A fitted model's guesses (not first-principles results):

compound  method  remark  n-SBH [eV]
YH2/Si(001) Schottky contact  ML-r²SCAN with HSE06 band edges  this method failed a lab check  0.1